{"formula": "cubic In₂ZnGa", "sg": "#216", "xc": "ML-r2SCAN, quasi-harmonic to first order", "direction-averaged linear expansion coefficient αL(300 K) computed with the r2SCAN functional [ppm/°C]": 25.6}
{"formula": "cubic ThC", "sg": "#225", "xc": "ML-r2SCAN, quasi-harmonic to first order", "direction-averaged linear expansion coefficient αL(300 K) computed with the r2SCAN functional [ppm/°C]": 9.3}
{"formula": "YAuSnTe3", "sg": "P21/m", "xc": "ML-r2SCAN, quasi-harmonic to first order", "direction-averaged linear expansion coefficient αL(300 K) computed with the r2SCAN functional [ppm/°C]": 17.1}
{"formula": "monoclinic Ca₂Mn₅Be₂Al₃", "sg": "#12", "xc": "ML-r2SCAN, quasi-harmonic to first order", "direction-averaged linear expansion coefficient αL(300 K) computed with the r2SCAN functional [ppm/°C]": 14.0}